Surrogate-model predictions

Calculations on bcc W(111)/BeF2(10-10) with estimated r2SCAN+rVV10 (remark: this method failed a lab check: work of separation) yield a work of separation of 0.84 J/m².
Calculations on ScSb(100)/Y2Si2O7(010) with estimated r2SCAN+rVV10 (remark: this method failed a lab check: work of separation) yield a work of separation of 1.19 J/m².
Calculations on Ti3AlC2(0001)/SrO(100) with estimated r2SCAN+rVV10 (remark: this method failed a lab check: work of separation) yield a work of separation of 0.87 J/m².
Calculations on MgRh2O4(110)/cubic SrZrO3(110) with estimated r2SCAN+rVV10 yield a work of separation of 2.99 J/m².
Calculations on VB2(10-12)/AgCd2GaS4(100) with estimated r2SCAN+rVV10 (remark: this method failed a lab check: work of separation) yield a work of separation of 2.07 J/m².
Calculations on Cmcm YSi(010) on I-4 Ni3P(110) with estimated r2SCAN+rVV10 yield a work of separation of 2.8 J/m².
Calculations on B-terminated YB2(0001) with a Cu3Au(111) overlayer with estimated r2SCAN+rVV10 (remark: this method has passed no lab check, and failed one on pairs that react) yield a work of separation of 3.93 J/m².
With estimated r2SCAN+rVV10, we obtain for Nb3Sn(100)/Dy2O2Te(102) (remark: this method failed a lab check: work of separation) a work of separation of 1.72 J/m².
With estimated r2SCAN+rVV10, we obtain for I41/amd WB(001) on P-6m2 MoP(10-11) a work of separation of 3.94 J/m².
With estimated r2SCAN+rVV10, we obtain for P63/mmc NiAs(10-11) on P6/mmm HfB2(11-20) a work of separation of 3.24 J/m².
Calculations on HfRu(111)/Cu3Sn(100) with estimated r2SCAN+rVV10 yield a work of separation of 3.54 J/m².
Calculations on TiN(100)/ScGe(111) with estimated r2SCAN+rVV10 yield a work of separation of 1.17 J/m².
Calculations on SrH2(100)/hexagonal CdS(10-10) with estimated r2SCAN+rVV10 yield a work of separation of 0.95 J/m².
Calculations on Mo2C(111) with a TiAl(101) overlayer with estimated r2SCAN+rVV10 (remark: this method has passed no lab check, and failed one on pairs that react) yield a work of separation of 3.78 J/m².
With estimated r2SCAN+rVV10, we obtain for Mo3Al2C(110)/Li(110) a work of separation of 2.44 J/m².
With estimated r2SCAN+rVV10, we obtain for bcc W(100)/NaCl(100) (remark: this method failed a lab check: work of separation) a work of separation of 0.47 J/m².
With estimated r2SCAN+rVV10, we obtain for Cu(001) on Ti-ended Ti2SC(0001) (211 MAX structure) (remark: this method has passed no lab check, and failed one on pairs that react) a work of separation of 3.94 J/m².
With estimated r2SCAN+rVV10, we obtain for LaNi2(100)/ScS(100) a work of separation of 1.77 J/m².
With estimated r2SCAN+rVV10, we obtain for Ga(010) on Li-ended LiAlO2(101) (γ-LiAlO2 structure) (remark: this method failed a lab check: a work of adhesion's change between two substrates) a work of separation of 0.64 J/m².
With estimated r2SCAN+rVV10, we obtain for I4/mcm Ta2Ni(101) on P4/mbm V3B2(100) a work of separation of 5.63 J/m².
Calculations on PrH2(110)/TaAs2(10-1) with estimated r2SCAN+rVV10 yield a work of separation of 1.46 J/m².
With estimated r2SCAN+rVV10, we obtain for P-3m1 Sc2C(0001) on Pnma ThSe2(101) (remark: this method failed a lab check: work of separation) a work of separation of 1.79 J/m².
With estimated r2SCAN+rVV10, we obtain for P63/mmc Pt2Si3(0001) on P213 PdGa(110) a work of separation of 2.45 J/m².
With estimated r2SCAN+rVV10, we obtain for Lu(0001)/MnGa(001) a work of separation of 3.33 J/m².